These calculated values have been blurred a little, so none is exact

rhombohedral LaAlO3 in R-3c, Sr-Ca pair (Sr_La–Ca_La) by approximate HSE → ε(0/+) − E_v -0.5 eV
bixbyite Y2O3, Zr-Al pair (Zr_Y–Al_Y) by approximate HSE → ε(0/+) − E_v 5.02 eV
cuprite (Cu2O), Cl-Cl pair (Cl_O–Cl_O) by approximate HSE → ε(+/2+) − E_v -0.2 eV
3C-SiC in F-43m, B-Al pair (B_C–Al_Si) by approximate HSE → ε(2−/−) − E_v 2.26 eV
diamond (C), Si-P pair (Si_C–P_C) by approximate HSE → ε(−/+) − E_v 4.53 eV
monoclinic HfO2, N-S pair (N_i–S_O) by approximate HSE (remark: S_O–N_i(+3) can rearrange into a lower defect; S_O–N_i(+1) can rearrange into a lower defect; S_O–N_i can rearrange into a lower defect; a level of S_O–N_i may be missing) → ε(+/3+) − E_v 2.19 eV
B4 ZnO, vacancy-In pair (V_Zn–In_Zn) by approximate HSE → ε(0/+) − E_v 0.18 eV
HfZrO4 in Pc, interstitial H next to interstitial O, an ordered alloy by approximate HSE → ε(3−/−) − E_v 4.91 eV